Machine-learning estimates, not calculations

Compound  Space group  System  Method  Binding energy (positive if they attract) (Hf_Mo(-1) + Zr_Mo(-2) → Hf_Mo–Zr_Mo(-3)) [eV]
molybdenite (MoS2)  P63/mmc  nearest-neighbour configuration of Zr on the Mo sublattice and one Hf atom in place of a host Mo atom  estimated HSE06  -0.72